Surrogate-model predictions

monoclinic ZrO2, interstitial Cu next to interstitial Fe
functional: ML-estimated HSE06
remark: shallow levels aren't counted
transition level above valence band (-1/-2): 5.17 eV